Approximate values: calculated results with some random noise added.

Q: What is the approximate r2SCAN meta-GGA solute-vacancy binding energy (positive if they attract) for Ni migration by the vacancy mechanism in Au (Fm-3m, fcc, on Au's site, paired with a vacancy of Au) (remark: 2 of the search's elastic bands or relaxations gave no result, which could hide a lower path)? A: about 0.00 eV.
Entry for V_W-mediated Ga_W diffusion in wolfram: approximate r2SCAN meta-GGA solute-vacancy binding energy (positive if they attract) = 0.42 eV.
Q: What is the approximate r2SCAN meta-GGA solute-vacancy binding energy (positive if they attract) for Ni migration by the vacancy mechanism in Ru (P63/mmc, hcp, on Ru's site, paired with a vacancy of Ru)? A: about 0.14 eV.
What does approximate r2SCAN meta-GGA give for the solute-vacancy binding energy (positive if they attract) of V_W-mediated Zr_W diffusion in wolfram? about 0.3 eV.
With approximate r2SCAN meta-GGA, the solute-vacancy binding energy (positive if they attract) for Au migration by the vacancy mechanism in W (Im-3m, bcc, on W's site, paired with a vacancy of W) is 0.93 eV.
For vacancy-mediated vanadium diffusion on the copper sublattice in copper, the solute-vacancy binding energy (positive if they attract) expected from approximate r2SCAN meta-GGA is about 0.0 eV.
Checked the approximate r2SCAN meta-GGA solute-vacancy binding energy (positive if they attract) for V_Ta-mediated Ni_Ta diffusion in bcc tantalum metal (#229) and got 0.37 eV.
